Properties predicted by machine learning for materials that may not exist (not calculations).

## monoclinic nickel iridium tantalum telluride (Ni7IrTa4Te8) [Cm, #8]
ML-DFT (r2SCAN) results
elastic modulus c13: 39 GPa

## Pb(001)/rock salt-structured VC(001)
ML-r²SCAN+rVV10 results
separation between the metal and substrate slabs: 2.61 Å

## Ca2YScMn4Co4 [F-43m]
ML-DFT (r2SCAN) results
spectral position of the reflectivity minimum: 501 nm

## tetragonal beryllium telluride (BeTe) [P4_2/mnm, #136], (100) facet, from the bulk band edges
ML-hybrid DFT (HSE06) results
EA: 3.04 eV

## tetragonal bismuth platinum oxide (Bi2PtO4) [P4/ncc, #130]
ML-DFT (r2SCAN) results
Fermi velocity vF (rms): 3.23 ×10⁵ m/s

## rhombohedral TiGe3Se6 [R3, #146]
ML-r²SCAN+rVV10 shifted to the HSE06 gap results
n (E ∥ c, λ = 589 nm): 3.57

## Ba8IrAu2 [C2/m]
ML-r²SCAN+rVV10 results
atomic volume: 48.5 Å³ per atom

## orthorhombic indium germanide (In5Ge2) [Cmcm, #63]
ML-DFT (r2SCAN) results
imaginary dielectric function ε2 (interband only) at 3 eV: 9.7

## orthorhombic Ga2SnIr2NiHf3 [Amm2, #38]
ML-DFT (r2SCAN) results
resistivity × MFP along the best axis: 13.7 ×10⁻¹⁶ Ω m²

## monoclinic Co7Fe4Ga6Cr4Ti5 [P2/m, #10]
ML-DFT (r2SCAN) results
bulk modulus (K): 155 GPa

## tetragonal LaRh2Cu4 intermetallic [I4/mmm, #139]
ML-DFT (r2SCAN) results
elastic modulus c44: 35.7 GPa

## trigonal ordered Y3NbAl4.5In1.5Pd [P3m1, #156]
ML-DFT (r2SCAN) results
lowest plasma frequency ωp: 1.67 eV

## cubic Nb6PtRb intermetallic [Pm-3, #200]
ML-DFT (r2SCAN) results
lowest plasmon energy: 14.3 eV

## F-43m ScNiBi(110) on Pna21 CdP2(100)
ML-r²SCAN+rVV10 results
shortest distance across the interface: 2.28 Å

## SmTi2Zn8 [C2/m]
ML-DFT (r2SCAN) results
imaginary dielectric function ε2 (interband only) at 3 eV: 15.4

## monoclinic copper protactinium uranium telluride (Cu3PaU2Te6) [C2/m, #12]
ML-r²SCAN+rVV10 results
spin polarisation P(EF): 97 %

## Al0.6875In0.3125As/Al0.625In0.375As heterostructure on InP(110)
ML-HSE06 + spin-orbit coupling results
predicted band gap of the second layer: 1.54 eV

## tetragonal Ba2Zr3Ga5 intermetallic [P-4m2, #115]
ML-DFT (r2SCAN) results
visible light transmission (VLT) through a 10 nm film: 24.9 %

## CsGe [I41/acd]
ML-DFT (r2SCAN) results
mdh*: 1.64 m₀

## LaHfC2 [R-3m]
ML-DFT (r2SCAN) results
shear-wave speed cs: 3.19 km/s

## BeCu/O-terminated diamond(001)
ML-r²SCAN with HSE06 band edges results
remark: this method failed a lab check
φBp: 2.13 eV

## Bi2Ga2Al2O9 [Pbam], at 300 K
ML-DFT (r2SCAN) results
lattice thermal conductivity: 6.5 W m⁻¹ K⁻¹

## monoclinic ZnSr2SbP [P2_1/m, #11], at 300 K
ML-r²SCAN+rVV10 results
lattice thermal conductivity: 2.18 W m⁻¹ K⁻¹

## monoclinic tantalum niobium gallium oxide (Ta3Nb3Ga2O15) [Cm, #8]
ML-PBEsol+U results
maximum IR mode intensity: 3664 km/mol

## monoclinic neodymium magnesium zirconium oxide (Nd2MgZrO6) [P2_1/c, #14]
ML-hybrid DFT (HSE06) results
index of refraction (n): 2.01

## tetragonal lanthanum copper iodide (LaCuI4) [P4/nbm, #125], (111) facet, from the bulk band edges
ML-r²SCAN+rVV10 results
EA: 3.87 eV

## In–Sn–Hf–Zn–O glass (16.1 at.% In, 14.3 at.% Sn, 4.4 at.% Hf, 1.8 at.% Zn and 63.4 at.% O)
ML-r²SCAN with HSE06's shift results
remark: a learned potential made the glass; this method failed a lab check
index of refraction at 633 nm: 2.082

## rhombohedral lithium barium arsenide (Li4BaAs2) [R-3m, #166]
ML-r²SCAN+rVV10 results
minimum lattice thermal conductivity κ_min: 0.770 W m⁻¹ K⁻¹

## MgAuGe [P63mc]
ML-r²SCAN+rVV10 results
atomisation energy per atom: 3.57 eV/atom

## monoclinic AgLa6N2Te3 [C2/m, #12]
ML-r²SCAN+rVV10 results
imaginary dielectric function ε2 (interband only) at 3 eV: 6.31

## SrCrF5 [P21/c]
ML-r²SCAN+U results
mdh*: 19.6 m₀

## tetragonal potassium sodium niobium selenide (K2NaNbSe4) [I-42m, #121]
ML-r²SCAN+rVV10 results
Young modulus: 24.4 GPa